formula; symmetry; case; functional; remark; result
amorphous Ta53Ti25Zr22 oxide; -; -; ML-r2SCAN with HSE06's shift; "a learned potential made the glass; this method failed a lab check"; estimated Tauc gap 4.4 eV
ErLu₃Al₆O₂; R-3m; -; ML-r2SCAN+rVV10; 4f levels left out; estimated band gap 0.0 eV
K₂RbGa₃F₁₂; R-3m; -; ML-HSE; -; estimated band gap 7.9 eV
K₃Sr₂Mn₂Cr₉O₃₀; P2₁/c; -; ML-r2SCAN+U; -; bulk modulus 38 GPa
ordered Ba₀.₈Sr₀.₂S; R-3m; (10-17)-oriented surface, from the bulk band edges; ML-HSE; -; ionization energy 5.0 eV
CaCdSi; Pnma; neutral Si monovacancy (VSi), Si-rich conditions; ML-r²SCAN; -; defect formation energy 1.5 eV
CaₓPb₁₋ₓSnO₃ (x = 0.5)/CaSnO₃ heterojunction (substrate: SrTiO₃(001)); -; -; an ML model of a dielectric-dependent hybrid with spin–orbit coupling; this method failed a lab check; hole barrier from the first layer into the second 1.6 eV
MoAl3; C2/m; -; ML-r²SCAN; -; shear modulus 106 GPa